Within ML-r2SCAN+rVV10, NbB (010) on TaAs2 (100) (remark: this method failed a lab check) is found to have a work of separation of 3.78 J/m².
the interface between PdZn and β-Ga2O3 (001) was studied in ML-r²SCAN, where its interface energy equals 1.65 J/m².